MgAl3Cu2Ag2 (C2/c) / ML-DFT-r2SCAN / cell volume per atom: 15 Å3/atom